Task: estimate the ML-PBEsol result for LiSi<sub>3</sub>BO<sub>8</sub>(013) surface in P-1, no. 2.
Answer: ionisation energy 6.85 eV

Task: estimate the ML-r²SCAN result for Y<sub>6</sub>CuBAu<sub>7</sub> in I-4m2, no. 119.
Answer: plasma frequency 3.13 eV